Estimated by a model fitted to DFT

Calculations on one Cu atom in an interstitial position and a single Sn atom replacing Al on neighbouring sites in θ-Al2O3 (space group C2/m) with estimated HSE06 yield a binding energy (positive if they attract) (between neutral defects) of 2.48 eV.

Calculations on As on Ga's site next to Fe on Ga's site in α-GaN with surrogate HSE06 (remark: shallow levels aren't counted) yield a ε(0/-1) above the valence band maximum of 2.91 eV.

With ML-HSE06, we obtain for Nb on Hf's site next to interstitial K in monoclinic HfO2 (remark: shallow levels aren't counted) a E_C − ε(+1/0) of 1.51 eV.

With ML-predicted HSE06, we obtain for interstitial H next to interstitial vanadium (V, which isn't a vacancy) in diamond cubic Si (space group Fd-3m) a complex binding energy for neutral pair from neutral constituents (> 0 is attractive) of 2.19 eV.